ML-r2SCAN+rVV10 predicts that the interface between Al$_3$Sc(111) and Mg$_2$SiO$_4$(100) (remark: this method failed a lab check) has a work of interfacial separation per unit area of 0.9 J m⁻².

ML-r2SCAN predicts that amorphous W68Hf16Pt16 (remark: a learned potential made the glass; the modulus is about 15% above a fully relaxed glass's) has a Young's modulus of elasticity of 182 GPa.

ML-r2SCAN+rVV10 predicts that non-crystalline Se$_{0.42}$Ga$_{0.41}$Te$_{0.17}$ (remark: a learned potential made the glass) has an energy of formation from the elements of -0.5 eV/atom.

ML-r2SCAN with HSE06 band edges predicts that Cd on Be's site in CdBe2Se3 [Cc] (remark: further charges may be stable) has a (+1/0) defect level above the top of the valence band of 0.0 eV.

ML-r2SCAN+D4 predicts that a (100) slab of AsBi$_3$Ge$_{12}$Se$_{24}$ [#119] has a surface energy σ of 0.2 J m⁻².

ML-r2SCANh predicts that NS$_3$Tb$_3$ [#62] has a ΔH$_f$ of -2.3 eV/atom.

ML-r2SCAN+rVV10 predicts that amorphous C46Al42Mg8K4 oxide (remark: a learned potential made the glass) has a Young's modulus of elasticity of 69 GPa.

ML-r2SCAN+rVV10 predicts that NiS(11$\bar{2}$0) covered by Li$_2$Te(111) (remark: this method failed a lab check) has an interface separation energy of 0.5 J m⁻².